Estimates, from a fitted model

Table 1. Selected properties of Sr0.96Ba0.04. ML-estimated work function: 2.64 eV